Calculated results with some random noise added

{"formula": "zinc-blende GaAs", "case": "O on the As site paired with a H interstitial", "xc": "approximate HSE06", "fixed-charge binding energy for O_As(+1) + H_i(-1) → O_As–H_i(0) [eV]": 1.83}
{"formula": "zinc-blende SiGe", "sg": "F-43m", "case": "C replacing a Si atom next to a Sb atom occupying a Si site, an ordered alloy", "xc": "approximate HSE06", "remark": "C_Si–Sb_Si(+1) can rearrange into a lower defect; C_Si(0) can rearrange into a lower defect", "binding energy with the Fermi level at the conduction band's bottom [eV]": 0.41}
{"formula": "silicon", "case": "Al_Si substitution next to substitutional Au on the Si sublattice", "xc": "approximate HSE06", "binding energy associated with Al_Si(-1) + Au_Si(+1) + h⁺ → Al_Si–Au_Si(+1) [eV]": 1.59}
{"formula": "wurtzite AlN", "sg": "P63mc", "case": "single Li atom replacing Al adjacent to Hf on the Al sublattice", "xc": "approximate HSE06", "binding energy (positive if they attract) (Hf_Al(+1) + Li_Al(-2) → Hf_Al–Li_Al(-1)) [eV]": 1.72}
{"formula": "crystalline InGaZnO4, with Ga and Zn ordered in rows", "case": "Hf at a site normally held by In paired with one F atom in an interstitial position at nearest-neighbour distance", "xc": "approximate HSE06", "remark": "Hf_In–F_i can rearrange into a lower defect; F_i can rearrange into a lower defect", "binding energy (positive if they attract) (between neutral defects) [eV]": 2.28}
{"formula": "wurtzite GaN", "case": "vacancy left by a missing Ga atom and Cd at a site normally held by Ga on neighbouring sites", "xc": "approximate HSE06", "remark": "Cd_Ga–v_Ga(+1) can rearrange into a lower defect; the host may rearrange around Cd_Ga–v_Ga(+1); Cd_Ga–v_Ga can rearrange into a lower defect", "binding energy associated with Cd_Ga(0) + v_Ga(+1) → Cd_Ga–v_Ga(+1) [eV]": 1.81}
{"formula": "4H-SiC", "case": "1NN complex of the F_i defect with a single Al atom replacing Si", "xc": "approximate HSE06", "energy lowering upon pairing, Al_Si(-1) + F_i(+1) → Al_Si–F_i(0) [eV]": 1.11}
{"formula": "wurtzite ZnO", "case": "silver atom occupying a zinc site next to sodium on the zinc site", "xc": "approximate HSE06", "remark": "a level of Na_Zn may be missing", "neutral-state association energy [eV]": 0.47}
{"formula": "alpha-quartz SiO2", "sg": "P3221", "case": "first-neighbour pair formed by a single Hf atom replacing Si and B occupying one Si site", "xc": "approximate HSE06", "binding energy (positive if they attract) (between neutral defects) [eV]": 0.16}
{"formula": "2H-MoS2", "sg": "P63/mmc", "case": "complex of a single C atom replacing S and a vacant Mo site at nearest-neighbour separation", "xc": "approximate HSE06", "remark": "C_S–v_Mo(-2) can rearrange into a lower defect; C_S–v_Mo can rearrange into a lower defect", "binding energy (positive if they attract) (C_S(-1) + v_Mo(-1) → C_S–v_Mo(-2)) [eV]": 0.83}
{"formula": "polar orthorhombic HfO2", "case": "nearest-neighbour configuration of a single Ti atom replacing Hf and Sc at a site normally held by Hf", "xc": "approximate HSE06", "binding energy (positive if they attract) (between neutral defects) [eV]": 0.13}
{"formula": "α-Al2O3", "case": "extra Cu atom between lattice sites immediately neighbouring the N-on-O substitution", "xc": "approximate HSE06", "binding energy (positive if they attract) (N_O(0) + Cu_i(+1) → N_O–Cu_i(+1)) [eV]": 1.51}
{"formula": "diamond", "case": "Sn_C-C_i pair", "xc": "approximate HSE06", "remark": "Sn_C–C_i(-2) may not be converged", "binding energy of the complex formed via Sn_C(0) + C_i(-2) → Sn_C–C_i(-2) [eV]": 3.72}
{"formula": "β-Ga2O3", "case": "C on O's site next to Zr on Ga's site", "xc": "approximate HSE06", "remark": "C_O–Zr_Ga(+5) has rearranged away from the named sites; C_O–Zr_Ga(+5) may not be converged", "binding energy (positive if they attract) (C_O(+4) + Zr_Ga(+1) → C_O–Zr_Ga(+5)) [eV]": -2.31}
{"formula": "CaF2", "sg": "Fm-3m", "case": "empty Ca lattice site as a nearest neighbour of the Y_Ca substitutional defect", "xc": "approximate HSE06", "complex binding energy for total charge -1 [eV]": 1.04}
{"formula": "zinc-blende InP", "case": "Sn on the In sublattice adjacent to the H_i defect", "xc": "approximate HSE06", "binding energy (positive if they attract) (between neutral defects) [eV]": 1.17}
{"formula": "bixbyite In2O3", "case": "Sn in place of one In atom paired with interstitial H", "xc": "approximate HSE06", "stabilization energy of the pair in Sn_In(+1) + H_i(+1) → Sn_In–H_i(+2) [eV]": 0.12}
{"formula": "bixbyite Y2O3", "case": "Zr_Y-V_O complex", "xc": "approximate HSE06", "energy gain upon Zr_Y(+1) + v_O(0) → Zr_Y–v_O(+1) [eV]": -0.25}
{"formula": "zinc-blende GaP", "case": "Zn on Ga's site next to interstitial H", "xc": "approximate HSE06", "binding energy (positive if they attract) (Zn_Ga(-1) + H_i(+1) → Zn_Ga–H_i(0)) [eV]": 1.23}
{"formula": "cubic Sc2O3", "sg": "Ia-3", "case": "Mg occupying one Sc site in the first coordination shell of substitutional Al on the Sc site", "xc": "approximate HSE06", "remark": "the host may rearrange around Al_Sc–Mg_Sc(+2); the host may rearrange around Mg_Sc(+1)", "binding energy for Al_Sc(+1) + Mg_Sc(+1) → Al_Sc–Mg_Sc(+2) [eV]": 0.69}
{"formula": "monoclinic ZrO2", "case": "first-neighbour pair formed by Sr on the Zr sublattice and Ge substituting for Zr", "xc": "approximate HSE06", "stabilization energy of the pair in Ge_Zr(-2) + Sr_Zr(-2) → Ge_Zr–Sr_Zr(-4) [eV]": -0.46}
{"formula": "germanium", "case": "first-neighbour pair formed by one Ga atom in place of a host Ge atom and a single Bi atom replacing Ge", "xc": "approximate HSE06", "binding energy (positive if they attract) (between neutral defects) [eV]": 0.95}
{"formula": "zinc-blende CdTe", "case": "Cd monovacancy and a single Na atom replacing Cd side by side", "xc": "approximate HSE06", "binding energy (positive if they attract) (Na_Cd(-1) + v_Cd(0) + h⁺ → Na_Cd–v_Cd(0)) [eV]": 0.41}
{"formula": "rock-salt MgO", "case": "Li_Mg-N_O complex", "xc": "approximate HSE06", "association energy for Li_Mg(-1) + N_O(0) → Li_Mg–N_O(-1) [eV]": -0.49}
{"formula": "hexagonal La2O3", "sg": "P-3m1", "case": "N occupying one O site and a vacancy on the O sublattice side by side", "xc": "approximate HSE06", "remark": "a level of N_O–v_O may be missing", "binding energy (positive if they attract) (N_O(-1) + v_O(0) → N_O–v_O(-1)) [eV]": -0.14}